# A fitted model's guesses

Within ML-r2SCAN with HSE06 band edges, S vacancy in Ag2CaGeS4 (Pmn21) (in the growth that favours it most) (remark: further charges may be stable) is found to have a defect formation energy at mid-gap of 1.57 eV.